We used a machine-learned model to estimate what the named method would give for every value below; these are not calculations or measurements. Some random noise has been added.

The estimated HSE06 prediction for the incremental binding energy (separate cluster and interstitial minus the combined complex, all neutral) of interstitial O attached to a vacant site bordered by two Mg in substitutional positions in diamond cubic Si (Fd-3m) is about 2.2 eV.
The estimated HSE06 data give the binding energy (positive if they attract) (between neutral defects) for Mg on Si's site next to interstitial Na in zinc-blende SiGe (F-43m, an ordered alloy) as 1.50 eV.
System: Si-I containing a single Co interstitial attached to the dopant-decorated vacancy N4V; functional: estimated HSE06; interstitial detachment energy (cost of moving the added interstitial far from the cluster, all species neutral): 0.5 eV.
Turning to Pd on Si's site next to interstitial W in zinc-blende SiGe (F-43m, an ordered alloy), the estimated HSE06 Eb (positive = bound) for neutral pair from neutral constituents amounts to 1.78 eV.
The estimated HSE06 prediction for the E_bind (> 0 is attractive) for neutral defects of the complex formed by a substitutional F impurity at the Ge site and the vanadium interstitial in zinc-blende Si0.5Ge0.5 (No. 216, ordered alloy structure) is 2.8 eV.
